Estimates for ideal, clean interfaces

| compound | functional | work of separation [J/m²] |
|---|---|---|
| P63/mmc Cd(0001) on P63/mmc Pm(0001) | ML-r²SCAN+rVV10 | 1.82 |